Estimates, from a fitted model

For each compound: ML-estimated band gap [electron volts]; ML-estimated Young's modulus E [GPa]; ML-estimated maximum zone-centre phonon frequency [THz]; ML-estimated formation enthalpy per atom [eV/atom]; ML-estimated thermal conductivity [W/(m K)]
PTlS1.98Se0.02 | 2.4 23.3 15.7 -0.33 0.89
Cr0.99Pd0.01BiO3 [C2/c] | 1.4 185 20.3 -1.79 2.30
In2La2Sr3O9 | 4.2 133 19.0 -2.95 2.03
Na2CsAs | 0.70 21.5 4.87 -0.50 0.87
Sb0.08P3.92O7 | 5.6 32.4 40.9 -2.12 3.58
Al0.49Ga1.51O3 | 5.3 242 23.9 -2.55 9.9
CrEu4Rb2O10 | 2.1 93 22.1 -2.85 2.06
Al0.75Cr0.25SiSe | 1.3 84 14.3 -0.60 4.27
Tl2Hg3Se3.8S0.2 | 1.5 27.6 7.68 -0.28 0.283
PdRbCl3 | 2.1 21.6 9.89 -1.35 1.23
VAg0.6Li0.4I2O8 | 2.2 53 28.6 -0.94 0.97
Sm2.97Pr0.03InO6 | 4.4 152 17.9 -3.32 3.55
AuGe3P3 | 1.1 86 12.3 -0.12 2.80
GaBiS3 [Pnma] | 1.8 47.5 11.5 -0.59 1.06
K0.2Cs0.8SbP2O6 | 4.0 46.3 33.5 -2.20 1.65
ReCs3Cl7 | 2.1 16.3 10.0 -1.71 0.55
ZrCdTlCl7 | 4.4 24.4 10.0 -1.70 0.57
Cd2Os2O6.95H0.05 | 0.05 183 22.8 -1.24 4.25
Ta3SiS6 | 0.9 135 15.6 -1.12 3.51
CuZnC4N4 | 4.3 18.8 64.6 0.23 3.43
Na2.82Li0.18Sb | 1.2 32.9 7.96 -0.55 1.43
Y4TiS4O3.56Te0.44 | 0.65 102 18.5 -2.89 1.66
HgAgPS4 | 2.4 41.8 16.1 -0.31 0.58
K2Cs2Cl6 [I4/m] | 3.3 13.3 7.39 -1.90 0.73